## hexagonal barium zinc titanium nitride BaZnTi2N4 [P6122]
ML-DFT-PBEsol results
modulus of rigidity (G): 50 GPa

## tetragonal palladium gallium selenide PdGaSe2 [I-42d], vacancy-mediated palladium self-diffusion, ion charge: 1, path: the easiest
ML-r²SCAN on a learned potential's paths results
barrier height for migration: 0.76 eV

## amorphous Lu0.9Si0.1O1.55/Si3Ge
ML-r²SCAN with hybrid band edges results
remark: a learned potential made the glass; this method failed a lab check
electron barrier from Si3Ge into Lu0.9Si0.1O1.55: 2.12 eV

## largely disordered VZr/amorphous HfSiO4 interface
ML-DFT-r2SCAN results
remark: a learned potential made the glass; this method failed a lab check
effective work function: 3.86 eV

## LaBiBr2O2 [P21], O vacancy
ML-DFT-HSE06 results
remark: further charges may be stable
(0/-) defect level above the top of the valence band: 3.60 eV

## Li10Ge5Se9O6 [R3m]
ML-r²SCAN+rVV10 results
modulus of rigidity (G): 20.0 GPa

## a-SiO2–Al2O3–ZnO–P2O5 (54.2 mol% SiO2, 18.7 mol% Al2O3, 25.3 mol% ZnO, 1.8 mol% P2O5)
ML-DFT-r2SCAN results
remark: a learned potential made the glass
static dielectric constant: 6.38

## monoclinic ZnH23C25N19 [C2/m]
ML-r²SCAN+rVV10 results
estimated band gap: 3.70 eV